Compound, Symmetry, Functional, Remark, Result
Cr(110) on Si-ended RuSi(111) (caesium chloride structure), -, ML-r2SCAN+rVV10, this method failed a lab check, W_sep 3.82 J m⁻²
amorphous La51Sb29Al20 oxide, -, ML-DFT-r2SCAN, a learned potential made the glass, form. energy -3.01 eV per atom
Pm-3m BaNbO3(100) on F-43m AlP(110), -, ML-r2SCAN+rVV10 with HSE06 band edges, this method failed a lab check, electron barrier height 0.54 eV
Ba7CaAg8Te16Au8, "P-1, No. 2", ML-r2SCAN+rVV10, -, hole effective mass 0.52 m₀